Machine-learning estimates, not calculations

| Crystal | Theory | Remark | Work of separation [J/m²] |
|---|---|---|---|
| hexagonal NbAu$_{2}$(11-20) deposited on cubic Co$_{2}$MnGe(100) | ML-r²SCAN+rVV10 | - | 4.08 |
| rhombohedral Ga$_{3}$PO$_{7}$(11-20) deposited on tetragonal cobalt(II) fluoride (100) | ML-r²SCAN+rVV10 | - | 1.26 |
| Pnma GdGaO3(001) on Fm-3m CaF2(110) | ML-r²SCAN+rVV10 | - | 1.55 |
| Ir(111) on NiGe(210) (MnP structure) | ML-r²SCAN+rVV10 | this method has passed no lab check, and failed one on pairs that react | 3.4 |
| Fm-3m YN(100) on R-3c Ga2O3(10-11) | ML-r²SCAN+rVV10 | - | 1.71 |
| R-3m PtCoO2(01-12) on R-3m LiPb(01-12) | ML-r²SCAN+rVV10 | - | 1.99 |
| hexagonal ruthenium(0001) deposited on cubic Ca$_{3}$PN(100) | ML-r²SCAN+rVV10 | this method failed a lab check: work of separation | 2.02 |
| cubic yttrium platinum antimonide (110) deposited on tetragonal Cu$_{2}$HgGeS$_{4}$(110) | ML-r²SCAN+rVV10 | - | 1.48 |
| rhodium(001)/sodium chloride (001) interface | ML-r²SCAN+rVV10 | this method failed a lab check: a work of adhesion's change between two substrates | 0.6 |
| P4/nmm ZrSiSe(001) on Pm-3m Mg3NF3(100) | ML-r²SCAN+rVV10 | this method failed a lab check: work of separation | 0.43 |
| Fm-3m TiN(100) on P4/mmm MnPt(110) | ML-r²SCAN+rVV10 | - | 1.94 |
| rhombohedral HgIn(01-12) deposited on orthorhombic YGe(001) | ML-r²SCAN+rVV10 | - | 1.42 |
| cubic thallium bromide (100) deposited on cubic silicon(110) | ML-r²SCAN+rVV10 | - | 0.76 |
| trigonal zirconium ditelluride (0001) deposited on hexagonal tungsten disulfide (0001) | ML-r²SCAN+rVV10 | this method failed a lab check: work of separation | 0.26 |
| Fm-3m TiN(100) on Cmcm ZrSi(010) | ML-r²SCAN+rVV10 | - | 1.35 |
| cubic ZrRu(110) deposited on tetragonal tin dioxide (110) | ML-r²SCAN+rVV10 | this method failed a lab check: work of separation | 3.15 |
| cubic NdHg(110) deposited on cubic LaRh$_{2}$(110) | ML-r²SCAN+rVV10 | - | 2.87 |
| P-6m2 WN(10-10) on Fm-3m K2Te(111) | ML-r²SCAN+rVV10 | this method failed a lab check: work of separation | 0.38 |
| tetragonal InGaP$_{2}$(100) [zincblende (110)] deposited on orthorhombic BaCu$_{2}$Se$_{2}$(100) | ML-r²SCAN+rVV10 | - | 1.03 |
| cubic lutetium monosulfide (100) deposited on orthorhombic SRO(010) | ML-r²SCAN+rVV10 | - | 4.84 |
| nickel(001)/iridium oxide (101) interface | ML-r²SCAN+rVV10 | this method has passed no lab check, and failed one on pairs that react | 3.47 |
| P63/mmc Ti2AlN(0001) on Fm-3m Ni(110) | ML-r²SCAN+rVV10 | - | 5.7 |
| Pmmn Ag3Sn(001) on Pm-3m Sc3InN(100) | ML-r²SCAN+rVV10 | - | 2.08 |
| cubic LaRh$_{2}$(100) deposited on cubic scandium monoselenide (100) | ML-r²SCAN+rVV10 | - | 2.1 |
| rhombohedral PtCoO$_{2}$(01-12) deposited on cubic magnesium silicide (110) | ML-r²SCAN+rVV10 | this method failed a lab check: work of separation | 2.29 |
| P6/mmm AlB2(10-11) on P42/mnm V8N(100) | ML-r²SCAN+rVV10 | - | 5.54 |
| cubic LuPd(110) deposited on orthorhombic magnesium dititanate (110) | ML-r²SCAN+rVV10 | this method failed a lab check: work of separation | 1.67 |
| cerium(111)/tin dioxide (101) interface | ML-r²SCAN+rVV10 | this method failed a lab check: a work of adhesion's change between two substrates | 5.94 |
| cubic VTc(110) deposited on cubic FeCo(110) | ML-r²SCAN+rVV10 | - | 5.12 |
| cubic tantalum(110) deposited on cubic lithium zinc nitride (110) | ML-r²SCAN+rVV10 | this method failed a lab check: work of separation | 3.51 |
| Pnma TcP3(100) on 4H SiC(0001)B | ML-r²SCAN+rVV10 | - | 3.63 |
| tetragonal lead titanate (100) deposited on rhombohedral KErS$_{2}$(0001) | ML-r²SCAN+rVV10 | - | 0.48 |